These calculated values have been blurred a little, so none is exact.

We consider the Ge/Si0.25Ge0.75(001) heterojunction with an interfacial Ge or Si atom replaced by S (1.59×10¹⁴ atoms/cm²) (remark: the alloy is an ordered stand-in), for which the approximate r²SCAN ΔE (substituting for Si in Si0.25Ge0.75 atomic layer 2, relative to the main interface site) is 0.17 eV.
If you need the Eb (Al_Ga (q = 0) + N_O (q = -1) ⇌ (Al_Ga-N_O) (q = -1), energy released on pairing) for a complex of a N dopant on an O site and an Al dopant on a Ga site (N_O–Al_Ga) in InGaZnO4 (P2/m, compositionally ordered alloy), approximate r²SCAN gives about 0.0 eV.
The approximate HSE06 value of the metastable (2+/+) double donor level below the conduction band for a complex of a N dopant on an O site and a C dopant on an O site (N_O–C_O) in HfO2 (Pca21) is 3.21 eV.
For reference, the approximate HSE06 (−/2−) double acceptor level below the conduction band for C on S's site next to a vacancy of Mo in 2H-MoS2 (P63/mmc) (remark: C_S–v_Mo(-2) can rearrange into a lower defect; C_S–v_Mo can rearrange into a lower defect) is 0.15 eV.
[approximate r²SCAN] The energy difference ΔE for Si-site substitution in bulk-like Si, measured from the main interface site for substitutional Sb on Ge or Si sites at the Si0.5Ge0.5/Si(110) interface (1.19×10¹⁴ atoms/cm²) (remark: the alloy is an ordered stand-in) is about -0.05 eV.
For Cmc21 Cs2Se3(010) on C2/m Al2O3(100), the approximate r2SCAN+rVV10 with HSE06 band edges valence-band offset (film minus the substrate) is about 2.68 eV.
[approximate r²SCAN] The lowest energy found at a separation of 4.78 Å relative to the nearest-neighbor pair (charge state +2) for a complex of a Si dopant on a B site and a Si dopant on a B site (Si_B–Si_B) in cubic BAs (F-43m) is about 0.0 eV.
In the approximate r²SCAN description of a complex of substitutional Al and substitutional Al (Al_Si–Al_Si) in c-Si, the (−/2−) double acceptor level above the valence band is 1.03 eV.
Question: For substitutional In on Ge or Si sites at the Si0.5Ge0.5/Si(111) interface (0.65×10¹⁴ atoms/cm²) (remark: the alloy is an ordered stand-in), what is the E_seg (relative to bulk Si0.5Ge0.5) in approximate r²SCAN? Answer: about 0.1 eV.
